Estimated by a model fitted to DFT

compound & functional & remark & result \\
\hline
PaAs(100) [Fm-3m]/RhSi(100) [P213] stack & ML-estimated r²SCAN+rVV10 & - & separation work 2.4 J/m² \\
BeSe(100) [F-43m]/Ca2ZnN2(001) [I4/mmm] stack & ML-estimated r²SCAN+rVV10 & - & separation work 2 J/m² \\
Pd2Ge(11-21) [P-62m]/LiZn(111) [Fd-3m] stack & ML-estimated r²SCAN+rVV10 & - & separation work 2 J/m² \\
PdAs2(110) [Pa-3]/HoAs(100) [Fm-3m] stack & ML-estimated r²SCAN+rVV10 & - & separation work 1.2 J/m² \\
HfIr3(100) [Pm-3m]/Si3Ge(110) [P-4m2] [diamond structure (100)] stack & ML-estimated r²SCAN+rVV10 & this method failed a lab check: work of separation & separation work 5.3 J/m² \\
P4/mmm SrNb4O6(001) on Pm-3m ThTe(100) & ML-estimated r²SCAN+rVV10 & - & separation work 2.5 J/m² \\
YB4(100) [P4/mbm]/Mg(0001) [P63/mmc] stack & ML-estimated r²SCAN+rVV10 & - & separation work 1.8 J/m² \\
Ti3B4(001) [Immm]/Yb(110) [Fm-3m] stack & ML-estimated r²SCAN+rVV10 & - & separation work 1.6 J/m² \\
P-6m2 MoC(10-11) on I4/mcm BaTe2(100) & ML-estimated r²SCAN+rVV10 & this method failed a lab check: work of separation & separation work 1.6 J/m² \\
W2C(111) [Pbcn]/V3Sb(100) [Pm-3n] stack & ML-estimated r²SCAN+rVV10 & - & separation work 4.8 J/m² \\
La(111) [Fm-3m]/BeO(11-20) [P63mc] stack & ML-estimated r²SCAN+rVV10 & this method failed a lab check: work of separation & separation work 1 J/m² \\
Os(0001) on Al-ended LiAlO2(101) (γ-LiAlO2 structure) & ML-estimated r²SCAN+rVV10 & this method failed a lab check: a work of adhesion's change between two substrates & ideal work of separation (W_sep) 1.7 J/m² \\
P63/mmc Nb4AlC3(0001) on I41/amd Sn(101) & ML-estimated r²SCAN+rVV10 & - & separation work 3.1 J/m² \\
RbLaO2(10-14) [R-3m]/BN(110) [F-43m] stack & ML-estimated r²SCAN+rVV10 & - & separation work 0.7 J/m² \\
TiSe(10-10) [P63/mmc]/RuO2(100) [P42/mnm] stack & ML-estimated r²SCAN+rVV10 & - & separation work 3 J/m² \\
Ir(110) [Fm-3m]/WN(0001) [P-6m2] stack & ML-estimated r²SCAN+rVV10 & - & separation work 6.4 J/m² \\
CoSi2(111) [Fm-3m]/ZnS(0001)A [P63mc] stack & ML-estimated r²SCAN+rVV10 & this method failed a lab check: work of separation & separation work 1.3 J/m² \\
Pnma MoGe2(100) on Pmmn Cu3Al(001) & ML-estimated r²SCAN+rVV10 & - & separation work 2.8 J/m² \\
TiSb2(101) [I4/mcm]/Cu2ZnGeS4(110) [I-42m] stack & ML-estimated r²SCAN+rVV10 & this method failed a lab check: work of separation & separation work 0.9 J/m² \\
Be(0001) on CaZrO3(001) (orthorhombic perovskite structure) & ML-estimated r²SCAN+rVV10 & this method failed a lab check: a work of adhesion's change between two substrates & ideal work of separation (W_sep) 1.2 J/m² \\
YPt2(110) [Fd-3m]/Nb(110) [Im-3m] stack & ML-estimated r²SCAN+rVV10 & - & separation work 3.9 J/m² \\
CoSi(110) [P213]/Fe3O4(100) [Fd-3m] stack & ML-estimated r²SCAN+rVV10 & - & separation work 2 J/m² \\
SrTl(111) [Pm-3m]/LuPO4(100) [I41/amd] stack & ML-estimated r²SCAN+rVV10 & this method failed a lab check: work of separation & separation work 0.9 J/m² \\
Hf(0001) coating on Ti-terminated CaTiO3(010) & ML-estimated r²SCAN+rVV10 & this method failed a lab check: a work of adhesion's change between two substrates & ideal work of separation (W_sep) 2.8 J/m² \\
Sc(0001) coating on PtCoO2(01−12) & ML-estimated r²SCAN+rVV10 & this method has passed no lab check, and failed one on pairs that react & ideal work of separation (W_sep) 4.3 J/m² \\
Pnma NiGe(101) on Fmmm Rb2P3(111) & ML-estimated r²SCAN+rVV10 & this method failed a lab check: work of separation & separation work 1.3 J/m² \\
Cd(0001) [P63/mmc]/MoO2(100) [P42/mnm] stack & ML-estimated r²SCAN+rVV10 & - & separation work 0.7 J/m² \\
P4/mmm CoPt(001) on P4/nmm CaHCl(001) & ML-estimated r²SCAN+rVV10 & this method failed a lab check: work of separation & separation work 0.7 J/m² \\
R-3m PdCoO2(01-12) on C2/m BaBiO3(10-1) & ML-estimated r²SCAN+rVV10 & this method failed a lab check: work of separation & separation work 1.5 J/m² \\
MnPd(001) [P4/mmm]/LaAsTe(001) [Pnma] stack & ML-estimated r²SCAN+rVV10 & this method failed a lab check: work of separation & separation work 1.8 J/m² \\
CaPtO3(110) [Cmcm]/Gd2Ti2O7(110) [Fd-3m] stack & ML-estimated r²SCAN+rVV10 & - & separation work 1.4 J/m² \\
Cmcm ZrSi(010) on I-42m Cu2HgSiTe4(110) & ML-estimated r²SCAN+rVV10 & this method failed a lab check: work of separation & separation work 1 J/m² \\